compound; symmetry; case; theory; result
tetragonal Au9 Nd1 Ni2(210) surface; I41/amd; -; ML-RPBE; hydrogen adsorption energy calculated with the RPBE functional -0.2 eV
orthorhombic Au1 Bi1 Cs2(111) surface; Cmme; -; ML-RPBE; nitrogen adsorption energy calculated with the RPBE functional 1.7 eV
cubic Co4 Cu3 Mg1 O12(100) surface; Im-3; -; an ML model of the study of adsorption in HSE06+D4 (starting from r2SCAN's structures); energy change on oxygen adsorption using the HSE06 hybrid functional with Grimme's D4 dispersion 2.6 eV
tetragonal As1 Fe1 Mo1(111) surface; P4/nmm; -; ML-RPBE; sulfur adsorption energy calculated with the RPBE functional -1.8 eV
tetragonal Cu2 In2 La1(104) surface; P4/nmm; -; ML-RPBE; nitrogen adsorption energy calculated with the RPBE functional -0.6 eV
Nb7Fe6Pt2La4Hg2Sn7; Amm2; (001) surface; ML-RPBE; oxygen adsorption energy calculated with the RPBE functional -0.5 eV
Mn2Re2SnGe3; R3; (02-21) surface; ML-r2SCAN; ΔE_H* (r2SCAN) -0.6 eV
MgB2; P6/mmm; (11-21) surface; ML-r2SCAN; ΔE_H* (r2SCAN) -0.9 eV
cubic Ba2 O6 Pb1 Ti1(331) surface; Fm-3m; -; an ML model of the study of adsorption in HSE06 (starting from r2SCAN's structures); E_ads of CO (HSE06) -0.8 eV
hexagonal Be4 C1 Hf1(21-32) surface; P6/mmm; -; ML-r2SCAN; ΔE_S* (r2SCAN) -3.2 eV
tetragonal Sc1 Si1 V1(001) surface; P4/nmm; -; an ML model of the study of adsorption in HSE06+D4 (starting from r2SCAN's structures); energy change on oxygen adsorption using the HSE06 hybrid functional with Grimme's D4 dispersion -1.9 eV
orthorhombic Al2 S1 Te2(010) surface; Cmc21; -; an ML model of the study of adsorption in HSE06+D4 (starting from r2SCAN+rVV10's structures); energy change on sulfur adsorption using the HSE06 hybrid functional with Grimme's D4 dispersion 0.1 eV
monoclinic Au1 Se4 V2(001) surface; Cm; -; ML-r2SCAN; ΔE_H* (r2SCAN) -0.1 eV
CaAg2Al3; P6/mmm; (10-10) surface; ML-r2SCAN; ΔE_H* (r2SCAN) -0.5 eV
hexagonal Si1 Sr1 Zn1(11-20) surface; P63/mmc; -; ML-RPBE; oxygen adsorption energy calculated with the RPBE functional -1.3 eV
orthorhombic Al2 Sb6 Sr5(041) surface; Pbam; -; ML-RPBE; hydrogen adsorption energy calculated with the RPBE functional -0.3 eV